Estimated by a model fitted to DFT

orthorhombic Ru<sub>5</sub>Si<sub>3</sub>(010)/hexagonal CrSi<sub>2</sub>(10-10) by estimated r²SCAN+rVV10 (remark: this method failed a lab check: work of separation) => interface separation energy 4.9 J/m^2